Estimates, from a fitted model

# ML-estimated heat conductivity [W/(m K)]; ML-estimated average volume per atom [Å³]; ML-estimated bulk modulus [GPa]; ML-estimated formation enthalpy [eV/atom]; ML-estimated Young's modulus [GPa]
Cs3HgF5 = 0.75, 23.5, 26.4, -2.48, 22.4
Rb5ReO6 = 0.9, 19.62, 37.4, -1.81, 39.1
B0.2Al0.8P = 19, 18.58, 100, -0.64, 139
Re2Cl2O3 = 4.4, 17.64, 45.6, -1.33, 76
BaAg2P4 = 1.3, 22.1, 44.8, -0.46, 49.5
Gd3NbO7 = 1.0, 13.64, 132, -3.59, 182
CsAs2Co2 = 10, 21.6, 46.6, -0.41, 77
La0.02Lu1.98O3 = 9, 14.17, 155, -3.90, 194
AsLuCu = 5.4, 17.93, 94, -0.88, 139
dicobalt trioxide = 17, 8.95, 236, -1.27, 295
Cd4RhBi3O10 (#8) = 1.2, 14.55, 92, -1.23, 89
AlTe5 (#63) = 10, 33.4, 21.9, -0.22, 28.1
CdGe = 21, 21.7, 56, 0.07, 55
Lu2Pt2O7 (Fd-3m) = 5.7, 11.55, 227, -2.19, 240
Gd12PbO20 = 2.9, 15.23, 137, -3.55, 152
CuNi(CO3)2 = 5.0, 9.37, 104, -1.37, 136